# Learned estimates of DFT results for materials that may not exist (not first-principles results)

We ran ML-r2SCAN+rVV10, without spin-orbit coupling, averaged at 300 K, over all directions on SnThLa2O7 (Cmcm, orthorhombic) and found that its mean hole effective mass mh* is 1.99 m0.
When the diamond(100)/Nb3Sn interface is calculated with ML-r2SCAN with HSE06 band edges (remark: this method failed a lab check), the ΦBn is 3.90 eV.
We ran ML-DFT (r2SCAN) on B2As2PRu7 (R3m, rhombohedral) and found that its E_form is -0.27 eV/atom.
When a solid solution of tellurium in rhodium at a temperature of 500 K is calculated with ML-DFT (r2SCAN), the GB segregation free energy is -0.94 eV.